Surrogate-model predictions

Task: estimate the ML-estimated HSE06 result for a Cr_i interstitial beside interstitial Cr in alpha-quartz SiO2 in P3221.
Answer: binding energy evaluated at the valence band's top -3.61 eV

Q: What does estimated HSE06 give for a complex of Hf at a Ga site and a Zr atom occupying a Ga site in zinc-blende GaP?
A: The complex binding energy for total charge +1 is 0.16 eV.